Surrogate-model predictions

At the ML-HSE06 level, Nb on Al's site next to W on Al's site in alpha-Al2O3 [R-3c] shows a complex binding energy for total charge +2 of 0.06 eV.
At the ML-HSE06 level, Sb on Si's site next to interstitial C in 4H-SiC shows a stabilization energy of the pair in Sb_Si(+1) + C_i(+1) → Sb_Si–C_i(+2) of -0.75 eV.
According to estimated HSE06, the Zr_Zn-Zr_Zn pair in wurtzite ZnO has a complex binding energy for total charge +4 of -1.62 eV.
According to ML-predicted HSE06, a vacant O site and In at a site normally held by Y side by side in bixbyite Y2O3 has a binding energy of the complex formed via In_Y(-1) + v_O(0) → In_Y–v_O(-1) of 1.16 eV.
According to ML-estimated HSE06, the F_O-O_i pair in alpha-quartz SiO2 [P3221] has a reaction energy gain for F_O(+1) + O_i(-2) → F_O–O_i(-1) of 5.5 eV.
According to ML-HSE06, the C_Si-F_Si pair in SiGe, ordered as zinc blende (the real alloy is random) has a binding energy for all-neutral constituents of 0.47 eV.
According to surrogate HSE06, a N_C substitution paired with interstitial Ni in cubic diamond (C) has a binding energy (positive if they attract) (between neutral defects) of 2.05 eV.
At the ML-HSE06 level, substitutional Al on the Hf sublattice next to a N atom at an interstitial site in monoclinic HfO2 shows a stabilization energy of the pair in Al_Hf(-1) + N_i(+1) → Al_Hf–N_i(0) of 1.38 eV.
At the surrogate HSE06 level, the O_Sc substitutional defect in the first coordination shell of Ti substituting for Sc in bixbyite Sc2O3 shows a binding energy (attraction positive) for O_Sc(+1) + Ti_Sc(+1) → O_Sc–Ti_Sc(+2) of 0.34 eV.
According to surrogate HSE06, the Ga_In-V_In pair in zinc-blende InP has a binding energy associated with Ga_In(0) + v_In(0) → Ga_In–v_In(0) of 0.1 eV.
According to surrogate hybrid DFT (HSE06), a pair made of a manganese interstitial and a vanadium interstitial in wurtzite aluminium nitride has a binding energy (positive if bound) for Fermi level in the middle of the gap of 0.71 eV.
At the ML-HSE06 level, one B atom in place of a host Ga atom and the Fe interstitial on neighbouring sites in wurtzite GaN [P63mc] shows a stabilization energy of the pair in B_Ga(0) + Fe_i(+2) → B_Ga–Fe_i(+2) of 1.29 eV.
According to ML-HSE06, a vacancy of Si next to interstitial Cr in silicon has a pair binding energy (v_Si(0) + Cr_i(+1) → v_Si–Cr_i(+1)) of 2 eV.
At the surrogate HSE06 level, the nearest-neighbour configuration of a single S atom replacing O and a single Mo atom replacing In in bixbyite In2O3 [Ia-3] shows a binding energy (positive if they attract) (Fermi level at mid-gap) of -0.42 eV.
At the estimated HSE06 level, one La atom in place of a host B atom directly beside one Hf atom in place of a host B atom in cubic BN shows a reaction energy gain for Hf_B(+1) + La_B(0) → Hf_B–La_B(+1) of 0.48 eV.
At the ML-predicted HSE06 level, a nearest-neighbor pair of a Mo_Ga substitution and B substituting for Ga in zinc-blende GaAs [F-43m] shows an energy lowering upon pairing, B_Ga(0) + Mo_Ga(-1) → B_Ga–Mo_Ga(-1) of 0.05 eV.
At the ML-HSE06 level, interstitial Mn and one Si atom in place of a host O atom side by side in quartz-type GeO2 shows a binding energy (positive if they attract) (Si_O(0) + Mn_i(+1) → Si_O–Mn_i(+1)) of 2.19 eV.
At the estimated HSE06 level, the nearest-neighbour pair of H at an interstitial site and the Y-on-Ga substitution in crystalline InGaZnO4, with Ga and Zn ordered in rows shows a pair binding energy at total charge +1 of 0.24 eV.
At the ML-HSE06 level, a single S atom replacing O and the Mg_Ti substitutional defect side by side in anatase TiO2 shows a binding energy for E_F pinned at the host's own trapped hole's level of 0.83 eV.
At the ML-estimated HSE06 level, the 1NN complex of one Cr atom in an interstitial position with the Fe-on-Zr substitution in monoclinic ZrO2 [P21/c] shows a binding energy in the neutral charge state of 3.96 eV.
At the surrogate HSE06 level, a nearest-neighbor pair of Te substituting for O and P in place of one O atom in β-Ga2O3 shows a binding energy (positive if they attract) (P_O(+1) + Te_O(0) → P_O–Te_O(+1)) of 0.93 eV.
At the surrogate HSE06 level, a Re atom occupying a Hf site next to a Te atom occupying an O site in HfZrO4 [Pc] (an ordered alloy) shows a pair binding energy for a Fermi level at the host's own trapped hole's level of -2.42 eV.